rhombohedral Lu2SeS2 [R-3m], (0001) facet
functional: ML-r²SCAN+rVV10
ionization energy: 7.04 eV

BeSnO3 [R3], (02-21) surface
functional: ML-DFT (r2SCAN)
ionization energy: 6.97 eV

triclinic Sr3O2(SO4) [P-1], (010) facet
functional: ML-DFT (r2SCAN)
ionization energy: 4.48 eV

trigonal In2WO6 [P-31m], (0001) facet
functional: ML-DFT (r2SCAN)
ionization energy: 8.18 eV

tetragonal SrLiCaSi2P9 [I-4], (001) facet
functional: ML-r²SCAN+rVV10
ionization energy: 4.51 eV

trigonal Ni6Bi2O9 [P-31m], (2-1-12) facet
functional: ML-DFT (r2SCAN)
ionization energy: 4.44 eV

monoclinic Ba2RhIrO6 [C2/m], (31-2) facet
functional: ML-r²SCAN+rVV10
ionization energy: 4.37 eV

orthorhombic Li4TiSe4 [Pnma], (100) facet
functional: ML-DFT (r2SCAN)
ionization energy: 5.66 eV

monoclinic SrLi2Yb3Al5O14 [Pm], (121) facet
functional: ML-r²SCAN+rVV10
ionization energy: 5.39 eV

cubic NaCs2P [Fm-3m], (111) facet
functional: ML-DFT (r2SCAN)
ionization energy: 1.56 eV

Cs3BrO [P63/mmc], (10-15) surface
functional: ML-DFT (r2SCAN)
ionization energy: 2.29 eV

orthorhombic Al2TaO4N [Pnma], (101) facet
functional: ML-DFT (r2SCAN)
ionization energy: 6.41 eV

triclinic Sr12PdSi5O24 [P-1], (001) facet
functional: ML-DFT (r2SCAN)
ionization energy: 4.16 eV

orthorhombic Be2AlPSe2 [Cmc2_1], (100) facet
functional: ML-DFT (r2SCAN)
ionization energy: 6.20 eV

orthorhombic SrV2O6 [Pbam], (111) facet
functional: ML-r²SCAN+rVV10
ionization energy: 7.07 eV

doubly ordered perovskite NaHoNiWO6, (101) facet
functional: ML-r²SCAN+U+rVV10
remark: 4f levels left out
ionization energy: 5.64 eV